Properties predicted by machine learning for known or invented materials (not simulated directly).

| Compound | Space group | Case | Functional | Remark | Result |
|---|---|---|---|---|---|
| SiO<sub>2</sub>/HfO<sub>2</sub> (amorphous, oxide dipole layer with Ti/Na = 75/25) | - | - | ML-r²SCAN | a learned potential made the glass; this method failed a lab check; the HfO2 is largely crystalline | ΔVt -0.597 V |
| Y<sub>3</sub>AgCuAuTe<sub>6</sub> | P3, trigonal | (0001) slab, from the bulk band edges | ML-r²SCAN | - | valence band maximum below the vacuum level 4.99 eV |
| MnSeO<sub>3</sub>·H<sub>2</sub>O | P2<sub>1</sub>/c, monoclinic | - | ML-r2SCAN+U+rVV10 | - | effective hole mass 11.4 m0 |
| P-3m1 SrMg2Sb2(0001) on I-42d CuAlTe2(001) | - | - | ML-r2SCAN+rVV10 with HSE06 band edges | - | barrier height for holes going from the film to the substrate 0.96 eV |
| Ti6Co17Ge7 | Fm-3m | - | ML-r²SCAN | - | shear modulus μ 105 GPa |
| In<sub>0.4375</sub>Ga<sub>0.5625</sub>As<sub>0.9375</sub>Sb<sub>0.0625</sub>–Hg<sub>0.3125</sub>Zn<sub>0.5</sub>Mg<sub>0.1875</sub>S<sub>0.5625</sub>Te<sub>0.4375</sub> heterointerface, (001) orientation, at the in-plane lattice constant of Ge | - | - | ML-HSE06 + SOC | this method failed a lab check | barrier height for holes going from the first layer to the second layer 0.50 eV |
| Ce<sub>3</sub>BiO<sub>4</sub>Cl<sub>4</sub> | Pmm2, orthorhombic | - | ML-r2SCAN+U+rVV10 | without LO-TO splitting | ω<sub>max</sub>(Γ) 519 cm-1 |
| single-layer MoTe<sub>2</sub>/Ni(111) | - | - | ML-r2SCAN+rVV10 with HSE06 band edges | this method failed a lab check | n-type barrier height 0.71 eV |
| MgGa<sub>2</sub>SiAs<sub>4</sub> | I-42m, tetragonal | chromium at the magnesium position (Cr<sub>Mg</sub>), under the most favorable growth conditions for the defect | ML-r2SCAN with HSE06 band edges | further charges may be stable | midgap formation energy 0.94 eV |
| crystalline Ta<sub>3</sub>HfN<sub>4</sub>/amorphous HfO<sub>2</sub> gate stack, with 4.5 O/nm² at the interface | - | - | ML-r²SCAN | a learned potential made the glass | work per unit area to separate the interface without relaxation 4.91 J/m² |
| Dy<sub>3</sub>Cu<sub>3</sub>Bi<sub>4</sub> | I-43d, cubic | - | ML-r²SCAN | - | high-frequency dielectric constant ε<sub>∞</sub> (r2SCAN) 27.8 |
| InGa<sub>3</sub>As<sub>4</sub> | P-43m, cubic | scandium at the gallium position (Sc<sub>Ga</sub>) | ML-r2SCAN+rVV10 with HSE06 band edges | further charges may be stable | charge-state transition level (1-/0) referenced to the VBM 1.43 eV |
| Sn<sub>4</sub>SbTe<sub>2</sub>PSe<sub>2</sub> | C2/m, monoclinic | neutral tellurium vacancy (V<sub>Te</sub>), μ_Te at the Te-rich limit | ML-r²SCAN | - | defect formation enthalpy ΔH<sub>f</sub> 1.50 eV |
| C<sub>10</sub>H<sub>22</sub>N<sub>4</sub>O<sub>8</sub> | P1, triclinic | - | ML-r2SCAN+rVV10 | - | electron band mass 10.2 m0 |
| CaGeO<sub>3</sub> | Pmmn, orthorhombic | (102) slab | ML-r2SCAN+U+rVV10 | - | surface energy σ 1.13 J/m² |
| Na(110)/LiGaO<sub>2</sub>(010) interface | - | - | ML-r2SCAN+rVV10 | this method failed a lab check | interface separation energy 0.95 J/m² |